Rough figures, taken from calculations and perturbed at random.

Approximate r2SCAN predicts the segregation energy at the deepest site for As dissolved in Ag at 400 K to be -0.6 eV.
In this work, the transition level below conduction band (+2/-2) for the C-Ti pair (C_O–Ti_Hf) in ferroelectric orthorhombic HfO₂ at the approximate HSE06 level is 2.49 eV.
In the case of Ta migration by the interstitial mechanism in MoS2 (P63/mmc, bulk 2H, charge 0, unpaired electrons: 5) (remark: In r2SCAN a form with the displaced host atom further from the guest, or the host further rearranged, lies up to 0.6 eV below the lowest compact form; If the spin changes on the way, to 1 unpaired electrons, the barrier in r2SCAN could be as low as 1.76 eV; If the spin changes on the way, to 3 unpaired electrons, the barrier in r2SCAN could be as low as 1.78 eV), the migration barrier (within the (0 0 1) plane) from approximate r2SCAN is about 2.1 eV.
Estimated binding energy (positive if they attract) (between neutral defects) for the Al-Na pair (Al_Si–Naᵢ) in Si (approximate HSE06): about 1.50 eV.
When the 2D heterostructure molybdenum ditelluride/tin selenide (remark: this method failed a lab check: barrier for holes) is treated with approximate r2SCAN+rVV10 with HSE06 band edges, the hole barrier from the lower sheet into the upper is 0.40 eV.
In this work, the hole barrier for a cobalt disilicide contact on α-Ga₂O₃(0001) (remark: this method failed its lab check) at the approximate r2SCAN with HSE06 band edges level is 3.76 eV.
According to approximate r2SCAN (VASP, relaxed, spin orbit: False), the segregation energy from the bulk for the In dopant occupying Si site 4 in plane 2 of an amorphous Ti₀.₅₀Si₀.₅₀ contact to Si (1 Ti and 4 Si nearest neighbors, sample 19) equals -1.24 eV.
With exchange and correlation described by approximate r2SCAN, the partition energy (inside In0.5Al0.5As less inside InP) for O in place of As or P at the interface of In0.5Al0.5As on InP(001) (1.43×10¹⁴ per cm²) is about -0.66 eV.
The valence offset (film less substrate) obtained with approximate r2SCAN+rVV10 with HSE06 band edges for yttrium orthosilicate (20-1) deposited on zinc metavanadate (10-1) is 0.0 eV.
We consider Pdᵢ diffusion in polar orthorhombic HfO₂ (Pca2₁, 2+ charge state), for which the approximate r2SCAN upper bound on the migration barrier (within the (0 1 0) plane) is about 2.42 eV.
Our approximate HSE06 estimate of the binding energy (positive if they attract) (Fermi level at the valence band's top) for the B-N pair (B_Ga–N_As) in GaAs is -0.49 eV.
What does approximate r2SCAN give for the upper bound on the migration barrier (within the (1 0 0) plane) of Be migration by the interstitial mechanism in HfO2 (P21/c, monoclinic, charge +2)? 0.54 eV.
What does approximate r2SCAN (Ansatz, on VASP's structure) give for the shift of the electron barrier of the P dopant occupying Si site 3 in plane 1 of an amorphous Ti₀.₅₀Si₀.₅₀ contact to Si (4 Ti and 2 Si nearest neighbors, sample 7)? -0.1 eV.
The table lists the approximate r2SCAN migration barrier (along [0 0 1]) for Sᵢ diffusion in orthorhombic Si₂N₂O (Cmc2₁, 2- charge state) as about 0.7 eV.
[approximate r2SCAN+rVV10 with HSE06 band edges] The valence offset (film less substrate) for lithium niobate (11-20) deposited on titanium dioxide (100) (P4₂/mnm) is -1.2 eV.
Within the approximate r2SCAN approximation, the segregation energy per defect for a (10-12) grain boundary in Ru with O in hole 1 takes the value about -1.87 eV.
